Values estimated by a neural network for materials that may not exist (not first-principles results).

[ML-r2SCAN+rVV10] tetragonal Cs2TeCl4Br2 (I4/mmm, No. 139): effective mass (holes) = 1.43 mₑ
[ML-r2SCAN+rVV10 with HSE06 band edges] trigonal Mo2Se3O (P3m1, No. 156), selenium self-interstitial (remark: further charges may be stable): ε(0/1+) − Ev = 0.30 eV
[ML-r2SCAN+rVV10] VMoTe4 (2L) (remark: this method failed a lab check): energy per unit area required to separate the layers = 0.358 J/m^2
[ML-r2SCAN+rVV10] monoclinic Fe8Bi3SbAs12 (C2, No. 5): formation enthalpy = 0.01 eV/atom